Estimates for ideal, clean interfaces

Crystal; Functional; Remark; W_sep [J m-2]
rock-salt TbTe(100) on a cubic MgSe(100) substrate; ML-r2SCAN+rVV10; this method failed a lab check: work of separation; 0.49
cubic SrHg(100) on a hexagonal NbN(10-12) substrate; ML-r2SCAN+rVV10; -; 2.25
cubic LuMg(110) on a cubic SnTe(110) substrate; ML-r2SCAN+rVV10; this method failed a lab check: work of separation; 1.53
rhombohedral Bi3Se4(0001) on an orthorhombic Cu2GeTe3(101) substrate; ML-r2SCAN+rVV10; -; 0.55